Rough figures, taken from calculations and perturbed at random.

What does approximate DFT (r2SCAN) give for the free energy of grain boundary segregation of indium in palladium at 550 K? 0.01 eV.
What does approximate DFT (r2SCAN) give for the free energy of grain boundary segregation of niobium in nickel at 900 K? about -0.60 eV.
For Tl in Au at 450 K, approximate DFT (r2SCAN) gives the free energy of grain boundary segregation as -0.4 eV.
For Cd solute in hcp Co at 400 K, we find the approximate DFT (r2SCAN) free energy of grain boundary segregation to be -0.4 eV.
The approximate DFT (r2SCAN) number for the free energy of grain boundary segregation of aluminum in palladium at 800 K is about -0.51 eV.
When Mo in Cu at 750 K is treated with approximate DFT (r2SCAN), the free energy of grain boundary segregation is about -0.42 eV.
With approximate DFT (r2SCAN), the free energy of grain boundary segregation for nickel in gold at 550 K is about -0.25 eV.
Approximate DFT (r2SCAN) | Be in Mo at 900 K | free energy of grain boundary segregation | about -1.31 eV
Approximate DFT (r2SCAN) puts the free energy of grain boundary segregation for phosphorus in rhodium at 800 K at -1.40 eV.
The short answer is that the approximate DFT (r2SCAN) free energy of grain boundary segregation for Te in Pd at 700 K is -0.70 eV.
The free energy of grain boundary segregation that approximate DFT (r2SCAN) assigns to hydrogen in rhodium at 750 K is -0.5 eV.
Approximate DFT (r2SCAN) predicts the free energy of grain boundary segregation for As in Al at 400 K to be -0.61 eV.
Density functional theory with approximate DFT (r2SCAN) puts the free energy of grain boundary segregation for P in Al at 800 K at about -0.66 eV.
